According to ML-r²SCAN+U and HSE06, monoclinic Bi2 Ni1 O16 Te4 (C2/c, monoclinic) has a static dielectric constant of 18.3. At the ML-r²SCAN+U and HSE06 level, rhombohedral C2 Mg1 Nb1 O6 (R$\bar{3}$, rhombohedral) shows a static dielectric constant of 8.2. At the ML-r²SCAN and PBEsol+U level, RbCu2PaS4 (C2/m) shows a static dielectric constant of 14.5. According to ML-HSE06 hybrid DFT, monoclinic Lu2 O6 W1 (Cm, monoclinic) has a static dielectric constant of 18.3. According to ML-r²SCAN+U and HSE06, trigonal Ce1 Ge1 Ni1 O5 (P3$_{1}$, trigonal) has a static dielectric constant of 15.4. At the ML-HSE06 hybrid DFT level, Li3Y2TiS6 (C2/m) shows a static dielectric constant of 22.0. At the ML-r2SCAN meta-GGA level, triclinic B1 Ga1 Ge1 O7 Sr2 (P$\bar{1}$, triclinic) shows a static dielectric constant of 9.1. According to ML-r²SCAN+U and HSE06, monoclinic NaVO(PO$_{4}$) has a static dielectric constant of 11.6. At the ML-r2SCAN meta-GGA level, monoclinic Ag2 Ge1 O6 Sc2 (C2/m, monoclinic) shows a static dielectric constant of 10.2. According to ML-r²SCAN+U and HSE06, orthorhombic Co1 Mn1 O4 Sc1 (Imma, orthorhombic) has a static dielectric constant of 14.0. According to ML-r²SCAN and r²SCAN+rVV10, LuS2 (P21/c) has a static dielectric constant of 20.0. According to ML-r2SCAN meta-GGA, monoclinic O6 Sn3 W1 (C2/c, monoclinic) has a static dielectric constant of 28.3. According to ML-r²SCAN and r²SCAN+rVV10, monoclinic Pa1 Pb2 Rb3 S6 (C2/m, monoclinic) has a static dielectric constant of 20.0. At the ML-r²SCAN and HSE06 level, TlAg2RhF6 (R-3) shows a static dielectric constant of 10.4. According to ML-HSE06 hybrid DFT, cubic Na1 O8 Pa3 (Pm$\bar{3}$m, cubic) has a static dielectric constant of 30.2. According to ML-r²SCAN+U, Li15Cu9Sn8Ge4O36 (P-1) has a static dielectric constant of 11.2. At the ML-r2SCAN meta-GGA level, cubic Cd1 F2 (Fm$\bar{3}$m, cubic) shows a static dielectric constant of 8.6. At the ML-r2SCAN meta-GGA level, triclinic La1 Nb3 O12 Sr3 (P$\bar{1}$, triclinic) shows a static dielectric constant of 36.0. At the ML-r2SCAN meta-GGA level, monoclinic Gd2 O24 Sr21 (P2/m, monoclinic) shows a static dielectric constant of 18.2. According to ML-r2SCAN meta-GGA, hexagonal B1 Na3 O3 (P6$_{3}$/m, hexagonal) has a static dielectric constant of 5.73. According to ML-HSE06 hybrid DFT, Sc2O2(O2) (C2/m) has a static dielectric constant of 12.6. At the ML-r2SCAN meta-GGA level, YZrO2N (P63cm) shows a static dielectric constant of 19.2. At the ML-r2SCAN meta-GGA level, LiYMgWN4 (Pna21) shows a static dielectric constant of 10.8. According to ML-r2SCAN meta-GGA, monoclinic Ba2 F8 Ge1 (C2/m, monoclinic) has a static dielectric constant of 7.5.